Surrogate-model predictions

Compound; Method; Remark; Work of separation W_sep [J/m^2]
Nb₅Se₄(110) with a FeRh(100) overlayer; estimated r2SCAN+rVV10; -; 2.21
MoP(101̄1) with a NbP(001) overlayer; estimated r2SCAN+rVV10; -; 4.34
PbI₂(0001) with a NbC(100) overlayer; estimated r2SCAN+rVV10; this method failed a lab check: work of separation; 0.42
Mg(0001) deposited on MgGa₂O₄(001) (spinel type); estimated r2SCAN+rVV10; this method failed a lab check: a work of adhesion's change between two substrates; 0.74
MnSe(100) with a TiO₂(112) [I4₁/amd] overlayer; estimated r2SCAN+rVV10; -; 1.01
OsSb₂(110) with a cubic HfO₂(111) overlayer; estimated r2SCAN+rVV10; -; 0.5
P63/mmc WB2(10-12) on Fm-3m CsF(100); estimated r2SCAN+rVV10; this method failed a lab check: work of separation; 0.71
SrSi₆N₈(100) with a Ca₃SnO(100) overlayer; estimated r2SCAN+rVV10; -; 2.31